These calculated values have been blurred a little, so none is exact

compound	symmetry	case	theory	remark	transition level ε(-1/-3) measured from the VBM [eV]
monoclinic HfO2	P21/c	S on O's site next to W on Hf's site	approximate HSE06	some electrons of S_O–W_Hf(-3) may be the host's own; a level of S_O–W_Hf may be missing	5.5